Surrogate-model predictions

Crystal & Space group & System & Theory & Remark & Result \\
\hline
monoclinic HfO2 & - & interstitial H atom and one Ti atom in place of a host Hf atom on neighbouring sites & ML-estimated HSE06 & shallow levels aren't counted & transition level above valence band (+1/0) 3.36 eV \\
4H-SiC & P63mc & single Ti atom replacing C with one F atom in place of a host C atom as its nearest neighbour & surrogate HSE06 & shallow levels aren't counted & E(0/-1) − E_VBM 2.85 eV \\